Estimated by a model fitted to DFT

{"compound": "Li3NbO4 (110)/cubic HfO2 (110) interface", "method": "ML-estimated r2SCAN+rVV10", "work of separation per unit area [J/m^2]": 1.15}
{"compound": "TiSi2 (010) [Cmcm]/RuB2 (001) interface", "method": "ML-estimated r2SCAN+rVV10", "work of separation per unit area [J/m^2]": 3.87}
{"compound": "TaP (001)/LaPd3 (100) interface", "method": "ML-estimated r2SCAN+rVV10", "work of separation per unit area [J/m^2]": 4.44}
{"compound": "TiAl (110)/Li2Te (111) interface", "method": "ML-estimated r2SCAN+rVV10", "remark": "this method failed a lab check: work of separation", "work of separation per unit area [J/m^2]": 0.8}
{"compound": "MoSi2 (101)/triclinic HfZrO4 (001) [baddeleyite (001)] interface", "method": "ML-estimated r2SCAN+rVV10", "remark": "this method failed a lab check: work of separation", "work of separation per unit area [J/m^2]": 1.4}
{"compound": "BaF2 (110)/MgSe2 (100) interface", "method": "ML-estimated r2SCAN+rVV10", "work of separation per unit area [J/m^2]": 0.55}
{"compound": "LaNi2 (100)/LaZn (100) interface", "method": "ML-estimated r2SCAN+rVV10", "work of separation per unit area [J/m^2]": 2.63}
{"compound": "LaZn5 (0001)/ZrRh3 (111) interface", "method": "ML-estimated r2SCAN+rVV10", "work of separation per unit area [J/m^2]": 3.91}
{"compound": "ScPt (110)/Cu3Al (100) interface", "method": "ML-estimated r2SCAN+rVV10", "work of separation per unit area [J/m^2]": 2.87}
{"compound": "Co (0001)–TiAl-terminated Ti3AlN (001) interface", "method": "ML-estimated r2SCAN+rVV10", "remark": "this method has passed no lab check, and failed one on pairs that react", "interface separation energy [J/m^2]": 3.74}
{"compound": "P63/mmc TaS2(0001) on Cmcm ScGe(111)", "method": "ML-estimated r2SCAN+rVV10", "work of separation per unit area [J/m^2]": 1.21}
{"compound": "Ag (100)/YPt3 (111) interface", "method": "ML-estimated r2SCAN+rVV10", "work of separation per unit area [J/m^2]": 2.57}